Estimates, from a fitted model

# ML-estimated heat of formation [eV/atom]; ML-estimated shear modulus [gigapascals]; ML-estimated total thermal conductivity [W/m·K]; ML-estimated microhardness [GPa]
Ag8SiSe6 (space group F-43m), -0.23 13 0.26 0.96
La4Ga23Ni6, -0.50 46 25 4.52
Rb2Zn6O7, -1.74 38 3.8 4.02
SmTa3, 0.07 36 9 3.44
Sm0.4Gd0.6CoO2.982, -2.60 90 3.7 11.9
InMn2, 0.00 51 13 3.71
KPb2I5, -0.85 7.3 0.36 0.396
InCl3, -1.40 7.8 1.7 0.68
MgH4SO6, -1.66 24 1.9 1.94
Pt4S, -0.03 46 13 2.34
Rb2SeS4 (space group #70), -0.71 7.8 0.79 0.87
AlFO, -3.73 110 25 11.7
CoTe0.712S0.178, -0.25 32 3.3 3.83
LiAlH2CO5, -2.07 31 2.3 3.19
Sc13Si4, -0.62 46 3.7 4.91
SrMg(CO3)2, -2.43 40 3.1 3.76
N5Ga3, -0.26 90 23 15.9
Li1.51In0.49, -0.24 13 42 0.97
Cs9Ga4As7, -0.59 8.0 0.8 1.60
Sr3MnNb2O9, -3.09 72 2.0 7.8
Ga5Pr3, -0.73 46 9 3.57
HLiO8Si3Zn, -2.68 36 2.6 6.5
CoH4Co3 (space group Pmna), 0.01 100 34 5.7
MgTi2O6, -3.10 80 5.5 7.8
Ti2CoLi, -0.15 48 22 3.53
CuP, -0.13 45 18 4.18
ScHo, -0.10 28 12 0.62
N7O2, 0.43 3.6 2.4 0.93
AlCo3, -0.25 64 46 3.14
Mo4B3, -0.45 180 38 20.9
TiV2, -0.04 32 16 4.03
Sc5In3, -0.53 37 3.3 3.22